Estimated by a model fitted to DFT

When the Mn_In substitutional defect as a nearest neighbour of the Ni_In substitutional defect in bixbyite In2O3 [Ia-3] is calculated with ML-HSE06 (remark: shallow levels aren't counted), the distance of the 0/-1 level below the conduction band is 0.73 eV. When an extra F atom between lattice sites directly beside a single Ca atom replacing Si in SiGe, ordered as zinc blende (the real alloy is random) is calculated with ML-HSE06 (remark: shallow levels aren't counted), the ε(-1/-2) measured down from the conduction band edge is 0.16 eV. We ran ML-predicted HSE06 on a nearest-neighbor pair of a Ni interstitial and Cl on the O site in α-Al2O3 (remark: shallow levels aren't counted) and found that its +1/0 thermodynamic level below the CBM is 1.02 eV. When B on Si's site next to S on Si's site in diamond cubic Si is calculated with estimated HSE06 (remark: shallow levels aren't counted), the transition level below conduction band (+1/0) is 0.3 eV. We ran ML-predicted HSE06 on a single Zn atom replacing Be directly beside interstitial Na in bromellite (BeO) (remark: shallow levels aren't counted) and found that its transition level below conduction band (+2/+1) is 9.03 eV. When a vacancy on the Zr sublattice adjacent to substitutional Sn on the Zr site in monoclinic ZrO2 is calculated with ML-predicted HSE06 (remark: shallow levels aren't counted), the ε(0/-1) measured down from the conduction band edge is 3.33 eV. We ran estimated HSE06 on Hf at a site normally held by O adjacent to Nb on the Hf sublattice in m-HfO2 (remark: shallow levels aren't counted) and found that its E_C − ε(+5/+4) is 3.06 eV. We ran ML-HSE06 on interstitial C next to interstitial F in MgO [Fm-3m] (remark: shallow levels aren't counted) and found that its ε(-1/-2) measured down from the conduction band edge is 1.13 eV. We ran ML-HSE06 on a complex of rhenium replacing a molybdenum atom and strontium replacing a molybdenum atom in bulk 2H-MoS2 (remark: shallow levels aren't counted) and found that its 0/-1 level below the conduction band minimum is 1.12 eV. We ran surrogate HSE06 on rhenium substituting for hafnium beside gallium in place of one silicon atom in HfSiO4 [I41/amd] (remark: shallow levels aren't counted) and found that its transition level below conduction band (-1/-2) is 1.57 eV. We ran ML-estimated HSE06 on Re on Al's site next to Y on Al's site in wurtzite AlN (remark: shallow levels aren't counted) and found that its transition level below conduction band (-1/-2) is 0.02 eV. We ran estimated HSE06 on a single Fe atom replacing Ga directly beside Cl at a site normally held by N in wurtzite GaN (remark: shallow levels aren't counted) and found that its +2/+1 thermodynamic level below the CBM is 1.98 eV. When the Si_Al-Zn_La complex in rhombohedral LaAlO3 [R-3c] is calculated with ML-HSE06 (remark: shallow levels aren't counted), the distance of the +1/0 level below the conduction band is 4.89 eV. When the Na-on-Ti substitution immediately neighbouring Ag on the Ti sublattice in anatase TiO2 is calculated with ML-HSE06 (remark: shallow levels aren't counted), the -1/-2 thermodynamic level below the CBM is 2.37 eV. When a Ni_i interstitial beside an extra, interstitial hydrogen atom in 4H-SiC is calculated with estimated HSE06 (remark: shallow levels aren't counted), the ε(+2/+1) measured down from the conduction band edge is 3.11 eV. When the O_Ga-Co_i pair in InGaZnO4 [P2/m] (an ordered alloy) is calculated with ML-estimated HSE06 (remark: shallow levels aren't counted), the energy of the +3/+2 transition below the conduction band bottom is 2.17 eV. When a Nb atom occupying a W site paired with a Ti atom occupying a W site in 2H-WS2 is calculated with ML-predicted HSE06 (remark: shallow levels aren't counted), the -2/-3 thermodynamic level below the CBM is 0.26 eV. When a single Mg atom replacing Ce in the first coordination shell of one Cl atom in an interstitial position in ceria (CeO2) [Fm-3m] is calculated with ML-estimated HSE06 (remark: shallow levels aren't counted), the charge transition level (-2/-3) below the conduction band minimum is 0.39 eV. When the Al_C-In_C complex in diamond is calculated with estimated HSE06 (remark: shallow levels aren't counted), the -1/-2 level below the conduction band minimum is 0.49 eV. We ran estimated HSE06 on B on the In sublattice immediately neighbouring Sb substituting for In in zinc-blende InP (remark: shallow levels aren't counted) and found that its charge transition level (+2/+1) below the conduction band minimum is 0.57 eV. We ran ML-estimated HSE06 on a complex of Ba in place of one Hf atom and a Co interstitial in HfZrO4 [Pc] (an ordered alloy) (remark: shallow levels aren't counted) and found that its -1/-2 transition level relative to the CBM (downward) is 1.09 eV. When the nearest-neighbour configuration of substitutional Ti on the Zn site and substitutional In on the Zn site in wurtzite ZnO [P63mc] is calculated with ML-estimated HSE06 (remark: shallow levels aren't counted), the +2/+1 transition level relative to the CBM (downward) is 0.2 eV. When a complex of I replacing a S atom and a Mg atom occupying a Zn site in zinc-blende ZnS is calculated with ML-estimated HSE06 (remark: shallow levels aren't counted), the distance of the +1/-1 level below the conduction band is 0.2 eV. When one Mo atom in place of a host W atom and Ti at a site normally held by W on neighbouring sites in 2H-WSe2 is calculated with estimated HSE06 (remark: shallow levels aren't counted), the transition level below conduction band (0/-1) is 1.23 eV. When Na at an interstitial site directly beside the Se-on-As substitution in ZB GaAs is calculated with ML-HSE06 (remark: shallow levels aren't counted), the depth of the +2/0 level below the CBM is 0.17 eV. We ran surrogate HSE06 on the nearest-neighbour configuration of Br at a site normally held by O and the Ge_Si substitutional defect in alpha-quartz SiO2 (remark: shallow levels aren't counted) and found that its charge transition level (+1/0) below the conduction band minimum is 2.89 eV. We ran surrogate HSE06 on the Na interstitial as a nearest neighbour of Mo at a site normally held by Cu in cuprite Cu2O (remark: shallow levels aren't counted) and found that its +1/0 thermodynamic level below the CBM is 0.08 eV. When a single Zr atom replacing B in the first coordination shell of the Cl-on-N substitution in c-BN is calculated with surrogate HSE06 (remark: shallow levels aren't counted), the +2/+1 thermodynamic level below the CBM is 2.68 eV. When S on N's site next to Sb on Si's site in β-Si3N4 is calculated with ML-HSE06 (remark: shallow levels aren't counted), the distance of the -2/-4 level below the conduction band is 0.05 eV. When a germanium atom occupying a boron site beside a cadmium atom occupying a boron site in cubic BAs [F-43m] is calculated with ML-predicted HSE06 (remark: shallow levels aren't counted), the depth of the +1/0 level below the CBM is 1.65 eV. When one S atom in place of a host O atom in the first coordination shell of Mo substituting for Ga in β-Ga2O3 is calculated with estimated HSE06 (remark: shallow levels aren't counted), the depth of the +3/+2 level below the CBM is 2.8 eV.